Surrogate-model predictions

| Compound | Space group | Case | Method | Remark | Result |
|---|---|---|---|---|---|
| zinc-blende GaAs | - | Ta_Ga-Y_Ga complex | surrogate HSE06 | - | complex binding energy for total charge 0 0.11 eV |
| Hf0.5Zr0.5O2 in hafnia's polar orthorhombic form, with Hf and Zr in alternate (001) planes | - | nearest-neighbor pair of Si at a Hf site and an Ag atom occupying a Zr site | surrogate HSE06 | - | binding energy (positive if they attract) (between neutral defects) 1.19 eV |
| monoclinic ZrO2 | - | complex of substitutional In on the Zr sublattice and Nb substituting for Zr | surrogate HSE06 | - | complex binding energy with E_F at mid-gap 0.31 eV |
| θ-Al2O3 | - | Ge on the Al site paired with Mg in place of one Al atom | ML-HSE06 | - | binding energy for all-neutral constituents 5.61 eV |
| monoclinic HfO2 | - | B on Hf's site next to In on Hf's site | surrogate HSE06 | - | binding energy of the complex formed via B_Hf(+1) + In_Hf(-1) → B_Hf–In_Hf(0) 1.26 eV |
| β-Ga2O3 | - | Al_i(+1) | ML-HSE06 | - | rate-limiting migration barrier 1.39 eV |
| diamond-cubic Ge | - | 1NN complex of one Fe atom in an interstitial position with a single C interstitial | ML-HSE06 | shallow levels aren't counted | (0/-1) level measured from the valence band maximum 0.7 eV |
| Sc2O3 | - | mobile interstitial B carrying total charge +1, bixbyite | ML-predicted r2SCAN | - | energy barrier for diffusion (excluding formation) 1.6 eV |
| A-type La2O3 | - | Si-on-La substitution with Ta at a site normally held by La as its nearest neighbour | surrogate HSE06 | - | association energy for Si_La(-1) + Ta_La(-2) → Si_La–Ta_La(-3) 0.45 eV |
| wurtzite AlN | P63mc | Sn substituting for Al directly beside Li substituting for Al | ML-predicted HSE06 | shallow levels aren't counted | +1/0 thermodynamic level (from VBM) 0.67 eV |
| rhombohedral perovskite LaAlO3 | - | Si-on-La substitution next to C on the O sublattice | estimated HSE06 | - | E_B (neutral) 3.31 eV |
| bulk hexagonal BN | - | Li on the B site paired with Ti on the B site | surrogate HSE06 | - | binding energy at E_F = mid-gap 2.66 eV |
| rock-salt MgO | - | nearest-neighbor pair of Sc at a Mg site and Nb substituting for Mg | surrogate HSE06 | shallow levels aren't counted | +2/+1 ionization level above the VBM 4.87 eV |
| 2H-WSe2 | P63/mmc | N at a site normally held by Se and one F atom in an interstitial position side by side | surrogate HSE06 | - | binding energy evaluated at the valence band's top 0.3 eV |
| cuprite (Cu2O) | - | Sc on the Cu sublattice as a nearest neighbour of a vacancy left by a missing Cu atom | estimated HSE06 | - | binding energy in the neutral charge state 2 eV |
| garnet Y3Al5O12 | - | C_O-V_O pair, q = 0 | surrogate r2SCAN | - | migration enthalpy 1.83 eV |
| zinc-blende GaP | - | nearest-neighbor pair of interstitial H and interstitial Fe | ML-estimated HSE06 | - | charge-neutral pair binding energy 1.38 eV |
| zircon-type ZrSiO4 | - | N_O-Cr_i pair | ML-estimated HSE06 | shallow levels aren't counted | transition level above valence band (+2/+1) 2.38 eV |
| BeO | P63mc | interstitial Ga atom with charge +1, wurtzite | estimated r2SCAN | - | migration barrier 0.87 eV |
| In2O3 | Ia-3 | C_O-V_O pair in charge state -2, bixbyite | ML-estimated HSE06 | - | long-range migration barrier 2.85 eV |
| hexagonal GaN | - | Y occupying one Ga site paired with Mg at a site normally held by Ga at nearest-neighbour distance | estimated HSE06 | - | stabilization energy of the pair in Mg_Ga(-1) + Y_Ga(0) → Mg_Ga–Y_Ga(-1) 0.01 eV |
| cubic diamond (C) | - | 1NN complex of the V_C defect with Li at an interstitial site | estimated HSE06 | shallow levels aren't counted | 0/-1 transition level relative to the CBM (downward) 2.71 eV |
| quartz-type GeO2 | - | complex of a Be atom occupying a Ge site and Na at a Ge site | surrogate HSE06 | shallow levels aren't counted | transition level above valence band (-4/-5) 4.61 eV |
| alpha-CaF2 | - | substitutional Al on the Ca site in the first coordination shell of S occupying one F site | ML-HSE06 | - | stabilization energy of the pair in Al_Ca(+1) + S_F(+4) → Al_Ca–S_F(+5) 0.05 eV |